Estimates from a network trained on simulations for known or invented materials.

Calculations on K2HgPt(CN)6·2H2O in P21/c with ML-HSE06 yield a predicted bandgap energy of 3.72 eV.
Calculations on Ba2Be12Cr3La6ReSi16 in P-4m2 with ML-HSE06 yield a predicted bandgap energy of 0.00 eV.
With ML-HSE06, we obtain for AlGaS12Sb2Ti2 in P-1 a predicted bandgap energy of 1.33 eV.
Calculations on AlCrO6Sn in P42nm with ML-HSE06 yield a predicted bandgap energy of 1.23 eV.
With ML-HSE06, we obtain for Ba3Sm2Te9Zn in P-3m1 (remark: 4f levels left out) a predicted bandgap energy of 0.00 eV.
With ML-HSE06, we obtain for Cs4FI3 in Cmmm a predicted bandgap energy of 4.94 eV.
With ML-HSE06, we obtain for Ag5O4Tl in Pbca a predicted bandgap energy of 0.81 eV.
Calculations on Hf2O4V in Fdd2 with ML-HSE06 yield a predicted bandgap energy of 1.00 eV.